Machine-learning estimates, not calculations

{"formula": "4H-SiC", "case": "Si-vacancy-assisted migration of Si-site Mg, q = +2", "xc": "ML-estimated HSE06", "migration barrier [eV]": 5.27}